amorphous SiO2/HfO2 interface modified by an oxide layer of 75 at.% Sm and 25 at.% P on a cation basis; ML-r2SCAN meta-GGA (remark: a learned potential made the glass; this method failed a lab check; the HfO2 is largely crystalline); shift in threshold voltage: -0.427 V
intermetallic Ba4PdCuZn2 in P-6m2; ML-r2SCAN meta-GGA; bulk modulus K: 16.4 GPa
K3Ta2AsS11(010) in Cc, from the bulk band edges; ML-r²SCAN+rVV10; ionization energy: 5.01 eV
BaBiON in Pbcm; ML-HSE06 hybrid DFT; estimated energy gap: 1.97 eV
palladium gold arsenide (Pd3AuAs) in Pm-3m; ML-r2SCAN meta-GGA; estimated energy gap: 0.00 eV
lanthanum gallium selenide (La5GaSe8) in I-4; ML-r²SCAN+rVV10 (remark: without LO-TO splitting); highest optical phonon frequency at Γ: 180 cm⁻¹
Hf6Sc5Ge5C in Pmmn; ML-r2SCAN meta-GGA; bulk modulus K: 115 GPa
ordered La2Al0.5Ga0.5 in P21/m; ML-r2SCAN meta-GGA; ω_p: 2.08 eV
Pd6Ag5Au in Cmmm; ML-r2SCAN meta-GGA; bulk modulus K: 146 GPa
Ba4CeO in Cmcm, (101) surface; ML-r2SCAN meta-GGA; surface energy σ: 0.33 J/m^2
intermetallic Pd2NbGa(11-23) in P63/mmc; ML-r2SCAN meta-GGA; electron work function: 4.36 eV
tantalum carbide (Ta3C2) in P63/mmc, neutral carbon vacancy, C-rich; ML-r2SCAN meta-GGA; E_form: 1.64 eV
Pt3Ge2 (101)/Rh2P (111); ML-r²SCAN+rVV10 (remark: this method failed a lab check); interface separation energy: 2.72 J/m^2
Zr3Cu4Si2–Si (111) interface; ML-r2SCAN meta-GGA; interface energy: 0.51 J/m^2
monolayer SnSe2 on WSi2(110); ML-r²SCAN+rVV10 with HSE06 band edges (remark: this method failed a lab check); electron barrier height: 0.11 eV
V (110)–rock salt-type NbN (001) interface; ML-r²SCAN+rVV10 (remark: this method failed a lab check); work of interfacial separation per unit area: 3.70 J/m^2
Ho3Lu2ZrScO11 in Pmmn; ML-r2SCAN meta-GGA; modulus of rigidity (G): 82 GPa
ZrBeInPN4 in I-42m; ML-r2SCAN meta-GGA; modulus of rigidity (G): 79 GPa
Sr2O(CN2) in R-3m, calcium atom occupying a strontium lattice site; ML-HSE06 hybrid DFT (remark: further charges may be stable); ε(1+/0) − E_v: 0.35 eV
ZrN (100) contact to monolayer WSe2; ML-r²SCAN+rVV10 with HSE06 band edges (remark: this method failed a lab check); electron barrier height: 0.31 eV
Tl2Mo2S3 in P-1; ML-HSE06 hybrid DFT; estimated energy gap: 0.05 eV
yttrium magnesium sulfide (Y2MgS3) in I4/mmm, (101) face; ML-r2SCAN meta-GGA; surface energy σ: 0.76 J/m^2
intermetallic CaAl2Bi2 in Cmcm; ML-HSE06 hybrid DFT; estimated energy gap: 0.00 eV
P2Te3 in R-3m; ML-r²SCAN+D4; static relative permittivity: 204